Estimated by a model fitted to DFT

ML-HSE06 predicts that an In–Mn defect pair (In<sub>Hf</sub>–Mn<sub>Hf</sub>) in monoclinic hafnium oxide [P2<sub>1</sub>/c, #14] has a pair binding energy for (In<sub>Hf</sub>-Mn<sub>Hf</sub>)<sup>-3</sup> formed from In<sub>Hf</sub><sup>-1</sup> + Mn<sub>Hf</sub><sup>-2</sup> (positive means attraction) of -0.36 eV.
ML-HSE06 gives Cl on Si's site next to interstitial Fe in 4H-SiC [P63mc] a pair binding energy for (Cl<sub>Si</sub>-Fe<sub>i</sub>)<sup>-1</sup> formed from Cl<sub>Si</sub><sup>-1</sup> + Fe<sub>i</sub><sup>0</sup> (positive means attraction) of 2.02 eV.
ML-HSE06 predicts that Mg on Si's site next to interstitial vanadium (V, which isn't a vacancy) in β-Si3N4 [P63/m] has a pair binding energy for (Mg<sub>Si</sub>-vanadium<sub>i</sub>)<sup>-2</sup> formed from Mg<sub>Si</sub><sup>-2</sup> + vanadium<sub>i</sub><sup>0</sup> (positive means attraction) of 0.47 eV.
ML-predicted HSE06 predicts that S on O's site next to Ti on La's site in hexagonal La2O3 [P-3m1] has a pair binding energy for neutral defects (positive means attraction) of 0.8 eV.
ML-predicted HSE06 predicts that a P–Be defect pair (P<sub>Zr</sub>–Be<sub>i</sub>) in monoclinic zirconia [P2<sub>1</sub>/c, #14] has a pair binding energy for (P<sub>Zr</sub>-Be<sub>i</sub>)<sup>-1</sup> formed from P<sub>Zr</sub><sup>-1</sup> + Be<sub>i</sub><sup>0</sup> (positive means attraction) of 2.13 eV.
ML-HSE06 predicts that a Fe–vacancy defect pair (Fe<sub>Al</sub>–V<sub>Al</sub>) in α-alumina has a pair binding energy for (Fe<sub>Al</sub>-V<sub>Al</sub>)<sup>+2</sup> formed from Fe<sub>Al</sub><sup>+1</sup> + V<sub>Al</sub><sup>+1</sup> (positive means attraction) of 0.4 eV.
ML-estimated HSE06 gives a Re–F defect pair (Re<sub>Ga</sub>–F<sub>i</sub>) in β-gallium oxide a pair binding energy for neutral defects (positive means attraction) of 2.89 eV.
surrogate HSE06 gives a Li–H defect pair (Li<sub>Ce</sub>–H<sub>i</sub>) in ceria (CeO<sub>2</sub>) [Fm-3m, #225] a pair binding energy for (Li<sub>Ce</sub>-H<sub>i</sub>)<sup>0</sup> formed from Li<sub>Ce</sub><sup>-1</sup> + H<sub>i</sub><sup>+1</sup> (positive means attraction) of 1.09 eV.
ML-estimated HSE06 predicts that a S–Fe defect pair (S<sub>Si</sub>–Fe<sub>i</sub>) in silicon-I has a pair binding energy for (S<sub>Si</sub>-Fe<sub>i</sub>)<sup>+1</sup> formed from S<sub>Si</sub><sup>+1</sup> + Fe<sub>i</sub><sup>0</sup> (positive means attraction) of 0.73 eV.
ML-HSE06 predicts that a Hf–Cu defect pair (Hf<sub>Al</sub>–Cu<sub>i</sub>) in rhombohedral perovskite lanthanum aluminate has a pair binding energy for (Hf<sub>Al</sub>-Cu<sub>i</sub>)<sup>+2</sup> formed from Hf<sub>Al</sub><sup>+1</sup> + Cu<sub>i</sub><sup>+1</sup> (positive means attraction) of 0.05 eV.
ML-estimated HSE06 gives a Na–P defect pair (Na<sub>Cu</sub>–P<sub>O</sub>) in cuprite (cuprous oxide) a pair binding energy for (Na<sub>Cu</sub>-P<sub>O</sub>)<sup>-1</sup> formed from Na<sub>Cu</sub><sup>0</sup> + P<sub>O</sub><sup>-1</sup> (positive means attraction) of -0.36 eV.
ML-HSE06 predicts that a vacancy–N defect pair (V<sub>Ga</sub>–N<sub>i</sub>) in α-gallium nitride has a pair binding energy for (V<sub>Ga</sub>-N<sub>i</sub>)<sup>-2</sup> formed from V<sub>Ga</sub><sup>-2</sup> + N<sub>i</sub><sup>0</sup> (positive means attraction) of 3.19 eV.
ML-HSE06 gives Nb on B's site next to Sn on B's site in h-BN [P63/mmc] a pair binding energy for (Nb<sub>B</sub>-Sn<sub>B</sub>)<sup>0</sup> formed from Nb<sub>B</sub><sup>0</sup> + Sn<sub>B</sub><sup>0</sup> (positive means attraction) of 1.34 eV.
ML-predicted HSE06 predicts that a Cl–Cu defect pair (Cl<sub>i</sub>–Cu<sub>i</sub>) in rutile titanium dioxide [P4<sub>2</sub>/mnm, #136] has a pair binding energy for (Cl<sub>i</sub>-Cu<sub>i</sub>)<sup>-1</sup> formed from Cl<sub>i</sub><sup>-1</sup> + Cu<sub>i</sub><sup>0</sup> (positive means attraction) of 0.3 eV.
surrogate HSE06 predicts that a C–vacancy defect pair (C<sub>Ge</sub>–V<sub>Ge</sub>) in zincblende SiGe (ordered alloy phase) has a pair binding energy for E<sub>F</sub> at the CBM (positive means attraction) of 0.23 eV.
ML-estimated HSE06 predicts that Li on Mg's site next to Se on O's site in MgO [Fm-3m] has a pair binding energy for (Li<sub>Mg</sub>-Se<sub>O</sub>)<sup>-1</sup> formed from Li<sub>Mg</sub><sup>-1</sup> + Se<sub>O</sub><sup>0</sup> (positive means attraction) of 0.37 eV.
ML-predicted HSE06 predicts that B on Y's site next to Ca on Y's site in cubic Y2O3 [Ia-3] has a pair binding energy for (B<sub>Y</sub>-Ca<sub>Y</sub>)<sup>-2</sup> formed from B<sub>Y</sub><sup>-1</sup> + Ca<sub>Y</sub><sup>-1</sup> (positive means attraction) of -0.05 eV.
surrogate HSE06 gives a Mn–O defect pair (Mn<sub>Al</sub>–O<sub>i</sub>) in wurtzite aluminum nitride [P6<sub>3</sub>mc, #186] a pair binding energy for (Mn<sub>Al</sub>-O<sub>i</sub>)<sup>+1</sup> formed from Mn<sub>Al</sub><sup>+1</sup> + O<sub>i</sub><sup>0</sup> (positive means attraction) of 0.66 eV.
surrogate HSE06 predicts that C on Ga's site next to Ta on Ga's site in zinc-blende GaAs [F-43m] has a pair binding energy for neutral defects (positive means attraction) of 0.48 eV.
estimated HSE06 predicts that a C–Cl defect pair (C<sub>O</sub>–Cl<sub>O</sub>) in bixbyite indium oxide has a pair binding energy for (C<sub>O</sub>-Cl<sub>O</sub>)<sup>+1</sup> formed from C<sub>O</sub><sup>+2</sup> + Cl<sub>O</sub><sup>+1</sup> + 2 e⁻ (positive means attraction) of 0.06 eV.
surrogate HSE06 gives an In–Sr defect pair (In<sub>Ge</sub>–Sr<sub>Ge</sub>) in diamond-cubic germanium a pair binding energy for E<sub>F</sub> at the VBM (positive means attraction) of 0.99 eV.
ML-HSE06 gives a C–W defect pair (C<sub>Te</sub>–W<sub>Zn</sub>) in zinc telluride (ZnTe) [F-43m, #216] a pair binding energy for (C<sub>Te</sub>-W<sub>Zn</sub>)<sup>0</sup> formed from C<sub>Te</sub><sup>-2</sup> + W<sub>Zn</sub><sup>+2</sup> (positive means attraction) of 1.78 eV.
ML-estimated HSE06 predicts that an Al–Cd defect pair (Al<sub>Si</sub>–Cd<sub>Si</sub>) in low quartz (silica) has a pair binding energy for neutral defects (positive means attraction) of 1.25 eV.
ML-HSE06 predicts that a P–Ti defect pair (P<sub>Sb</sub>–Ti<sub>Ga</sub>) in zincblende gallium antimonide [F-43m, #216] has a pair binding energy for E<sub>F</sub> at midgap (positive means attraction) of -0.01 eV.